Surrogate-model predictions

ML-predicted r2SCAN+rVV10 run on Pnma Ni3B(001) on Fm-3m Ar(100) (remark: this method failed a lab check: work of separation) finished: work of separation = 0.2 J/m²
ML-predicted r2SCAN+rVV10 run on LaCuO2(11-20) covered by Bi2O2Se(112) finished: work of separation = 0.83 J/m²
ML-predicted r2SCAN+rVV10 run on KLaO2(0001) covered by SrGa4(112) (remark: this method failed a lab check: work of separation) finished: work of separation = 0.35 J/m²
ML-predicted r2SCAN+rVV10 run on Nb2O5(100) covered by CaF2(111) finished: work of separation = 0.59 J/m²
ML-predicted r2SCAN+rVV10 run on La(111) on ZrO2(001) (baddeleyite structure) (remark: this method failed a lab check: a work of adhesion's change between two substrates) finished: work of separation = 1.87 J/m²
ML-predicted r2SCAN+rVV10 run on ZrRh3(110) covered by MoN(10-10) finished: work of separation = 3.85 J/m²
ML-predicted r2SCAN+rVV10 run on CaMoO4(001) covered by BaNb4O6(100) (remark: this method failed a lab check: work of separation) finished: work of separation = 1.69 J/m²
ML-predicted r2SCAN+rVV10 run on Ru(0001) covered by Ti3AlC2(0001) finished: work of separation = 5.42 J/m²
ML-predicted r2SCAN+rVV10 run on F-43m CuI(110) on P63/m Ba4Ta2O9(10-10) finished: work of separation = 0.28 J/m²
ML-predicted r2SCAN+rVV10 run on TbNiSb(110) covered by SiGe(110) finished: work of separation = 1.95 J/m²
ML-predicted r2SCAN+rVV10 run on Ti6O(10-10) covered by HfC(100) finished: work of separation = 2.99 J/m²
ML-predicted r2SCAN+rVV10 run on CuAu(110) covered by Ru2Si(001) finished: work of separation = 3.05 J/m²
ML-predicted r2SCAN+rVV10 run on P63/mcm Zr5Si3(10-10) on Fm-3m PrH2(110) finished: work of separation = 2.26 J/m²
ML-predicted r2SCAN+rVV10 run on Ca(111) on SrMoO4(001) (scheelite structure) (remark: this method failed a lab check: a work of adhesion's change between two substrates) finished: work of separation = 1.27 J/m²
ML-predicted r2SCAN+rVV10 run on Nb3Te4(10-10) covered by Cu2GeTe3(121) finished: work of separation = 0.93 J/m²
ML-predicted r2SCAN+rVV10 run on BaTiF6(11-20) covered by PaN(100) (remark: this method failed a lab check: work of separation) finished: work of separation = 1.33 J/m²
ML-predicted r2SCAN+rVV10 run on P-3m1 Ni2In3(10-10) on P63/mmc PtSb(10-10) finished: work of separation = 2.46 J/m²
ML-predicted r2SCAN+rVV10 run on Ni3Sn4(100) covered by hexagonal C(0001) finished: work of separation = 0.81 J/m²
ML-predicted r2SCAN+rVV10 run on FeS2(100) covered by CaTiO3(010) finished: work of separation = 0.86 J/m²
ML-predicted r2SCAN+rVV10 run on TiAl3(001) covered by HoTe(100) finished: work of separation = 1.6 J/m²
ML-predicted r2SCAN+rVV10 run on CaGeN2(100) covered by hexagonal CdSe(10-10) finished: work of separation = 1.13 J/m²
ML-predicted r2SCAN+rVV10 run on Im-3m Li(111) on Pnma Ca3SiO(110) (remark: this method failed a lab check: work of separation) finished: work of separation = 1.15 J/m²
ML-predicted r2SCAN+rVV10 run on BaZrO3(100) covered by PtSb(10-10) (remark: this method failed a lab check: work of separation) finished: work of separation = 0.72 J/m²
ML-predicted r2SCAN+rVV10 run on YZn(100) covered by Mo3Si(110) finished: work of separation = 4 J/m²
ML-predicted r2SCAN+rVV10 run on Fe(100) covered by ThSe(100) finished: work of separation = 2.71 J/m²
ML-predicted r2SCAN+rVV10 run on CuAu(101) deposited on Pd2Si(10−11) (Fe2P structure) (remark: this method has passed no lab check, and failed one on pairs that react) finished: work of separation = 2.37 J/m²
ML-predicted r2SCAN+rVV10 run on Sr2TiO4(001) covered by Pt2Si3(0001) (remark: this method failed a lab check: work of separation) finished: work of separation = 1.53 J/m²
ML-predicted r2SCAN+rVV10 run on YZn(100) covered by VTc(110) finished: work of separation = 3.52 J/m²
ML-predicted r2SCAN+rVV10 run on CoSn(20-21) covered by YB12(111) finished: work of separation = 3.43 J/m²
ML-predicted r2SCAN+rVV10 run on Co2B(101) covered by MgAg(100) finished: work of separation = 3 J/m²
ML-predicted r2SCAN+rVV10 run on BaCu2O2(001) covered by Ni3Si(111) (remark: this method failed a lab check: work of separation) finished: work of separation = 1.3 J/m²
ML-predicted r2SCAN+rVV10 run on Zr(10-11) covered by IrO2(110) finished: work of separation = 6.9 J/m²